| Compound | Theory | Remark | Electron barrier from the first layer into the second [eV] |
|---|---|---|---|
| MgS–In₀.₂₅Al₀.₇₅As₀.₈₁₂₅Sb₀.₁₈₇₅ heterointerface, (001) orientation, at the in-plane lattice constant of GaAs | ML-HSE06+SOC | this method failed a lab check | -0.25 |
| In0.625Ga0.375As/InAs on In0.5625Al0.4375As(001) | ML-HSE06+SOC | this method failed a lab check | -0.09 |
| In0.8125Ga0.1875As/In0.25Al0.75As0.75Sb0.25 on AlAs0.6875Sb0.3125(001) | ML-HSE06+SOC | this method failed a lab check | 1.03 |
| Ge₀.₉₆₈₇₅Si₀.₀₃₁₂₅–Ge heterointerface, (001) orientation, at the in-plane lattice constant of GaAs | ML-HSE06+SOC | this method failed a lab check | 0.00 |